Machine-learning estimates, not calculations

θ-Al2O3, Sr on Al's site next to interstitial Cl
functional: ML-estimated HSE06
association energy for Sr_Al(-1) + Cl_i(-1) → Sr_Al–Cl_i(-2): 0.23 eV